Properties predicted by machine learning for real and hypothetical materials.

ML-r²SCAN run on Se0.65Ge0.27Si0.08 glass (remark: a learned potential made the glass) finished: static relative permittivity = 8
ML-r²SCAN run on Ti0.55La0.26Nb0.19Ox glass (remark: a learned potential made the glass) finished: static relative permittivity = 27